To the reader: each result here is what a machine-learned model estimates the named functional would give, not a calculation or measurement. Some random noise has been added.

This section concerns interstitial Ru at the interface of Si(110) with an overlayer of Mo3Ge (remark: an idealized interface), whose best-site segregation energy (interface minus semiconductor interior) in ML-r2SCAN is -2.4 eV.
Evaluating the binding energy (separated minus paired, all defects neutral) for a single vanadium atom replacing Zn as a nearest neighbour of the Be_Zn substitutional defect in zinc-blende ZnTe with ML-HSE06 gives about 0.9 eV.
According to ML-HSE06, the neutral-pair binding energy for a pair of adjacent defects in silicon comprising Au substituting for Si and the Ge_Si substitutional defect equals -0.25 eV.
The ML-r2SCAN+rVV10 value of the relaxed interfacial work of separation for Co(0001) deposited over an amount of N equivalent to 0.17 ML on MoSi2(001) (molybdenum disilicide structure) (remark: this method has passed no lab check, and failed one on pairs that react) is 3.3 J/m2.
The ML-r2SCAN+rVV10 data give the relaxed adhesion energy (work per area to split the interface, minimized over which surface keeps the impurity) for the W(110)/WC-ended W2C(110) (ζ-Fe2N structure) interface with 3.8 Mn atoms per square nanometre (remark: this method has passed no lab check, and failed one on pairs that react) as about 5.52 J/m².
For the pairwise binding energy for Cd on the Ge sublattice directly beside interstitial Li in SiGe (F-43m) (remark: all defects neutral), the ML-HSE06 value is 1.76 eV.
ML-r2SCAN+rVV10 predicts the work of adhesion (energy per area to part the interface into relaxed surfaces, leaving the impurity where the energy is lower) for the In(101)/BaF2(111) (fluorite structure) stack with 1.00 ML of F between the layers (remark: this method failed a lab check: a work of adhesion's change between two substrates) to be 0.7 J/m².
In the ML-r2SCAN+rVV10 description of an interface holding an amount of Cr equivalent to 0.80 ML between Sn(100) and AlF3(01-12) (rhombohedral trifluoride structure) (remark: this method failed a lab check: a work of adhesion's change between two substrates), the relaxed interfacial work of separation is 0.5 J/m².
If ML-r2SCAN is used for a layer of Pt(001) on a substrate of wurtzite-type ZnO(10-10) with a sheet density of 8.4e14 Zr atoms per cm² sandwiched between them (remark: not checked against measurements), the resulting relaxed separation work is about 1.9 J/m2.
